Estimated by a model fitted to DFT

| Formula | Functional | Remark | Interfacial work of separation [J m⁻²] |
|---|---|---|---|
| In4Te3 (010)/InAs (100) | surrogate r2SCAN+rVV10 | - | 0.44 |
| Ru7B3 (10-10)/IrF3 (10-14) | surrogate r2SCAN+rVV10 | this method failed a lab check: work of separation | 3.25 |
| SnF3 (100)/PtGeSe (010) | surrogate r2SCAN+rVV10 | - | 0.44 |
| I-42m Cu2WS4(001) on I-4 Cu2ZnSnS4(100) | surrogate r2SCAN+rVV10 | - | 0.23 |
| Cu3Au (111)/rutile-structured GeO2 (110) stack | surrogate r2SCAN+rVV10 | this method failed a lab check: a work of adhesion's change between two substrates | 1.1 |
| Ga2Se3 (010)/Rb2O (110) | surrogate r2SCAN+rVV10 | - | 1.27 |
| YMg (100)/SrCN2 (01-12) | surrogate r2SCAN+rVV10 | this method failed a lab check: work of separation | 1.07 |
| Pm-3m VIr3(110) on Fd-3m SrPd2(110) | surrogate r2SCAN+rVV10 | - | 3.96 |
| Re (10-10)/CoPt (100) | surrogate r2SCAN+rVV10 | - | 4.77 |
| V3B2 (201)/YScO3 (001) | surrogate r2SCAN+rVV10 | this method failed a lab check: work of separation | 2.8 |
| TiB2 (10-11)/ZnGeAs2 (100) | surrogate r2SCAN+rVV10 | this method failed a lab check: work of separation | 1.89 |
| Fm-3m ThN(111) on P-31m InSiTe3(0001) | surrogate r2SCAN+rVV10 | this method failed a lab check: work of separation | 1.54 |
| YCu5 (10-10)/Co2B (101) | surrogate r2SCAN+rVV10 | - | 3.55 |
| rhombohedral Al2O3 (0001)/RbLuSe2 (10-14) | surrogate r2SCAN+rVV10 | - | 1.16 |
| Pb (111)/SrAu2O4 (112) | surrogate r2SCAN+rVV10 | this method failed a lab check: work of separation | 2.14 |
| Cd (0001)/B-ended TaB2 (0001) stack | surrogate r2SCAN+rVV10 | this method has passed no lab check, and failed one on pairs that react | 1.49 |
| Pmmn Ag3Sn(100) on Pm-3n V3Ge(111) | surrogate r2SCAN+rVV10 | - | 2.71 |
| Cu3Au (100)/Zr5Te4 (110) | surrogate r2SCAN+rVV10 | - | 1.66 |
| Pm-3m MgAu(110) on P4/nmm BaHBr(001) | surrogate r2SCAN+rVV10 | this method failed a lab check: work of separation | 0.38 |
| AgTaF6 (001)/AlF3 (01-12) | surrogate r2SCAN+rVV10 | - | 0.75 |
| Fm-3m PaN(100) on I-42d AgAlTe2(110) | surrogate r2SCAN+rVV10 | this method failed a lab check: work of separation | 1.28 |
| Pmmn Ag3Sn(001) on Ccce AuSn4(001) | surrogate r2SCAN+rVV10 | - | 1.09 |
| Fm-3m Cu(100) on P-3m1 SrMg2As2(0001) | surrogate r2SCAN+rVV10 | this method failed a lab check: work of separation | 1.46 |
| CaO (100)/cubic PbTiO3 (100) | surrogate r2SCAN+rVV10 | - | 1.29 |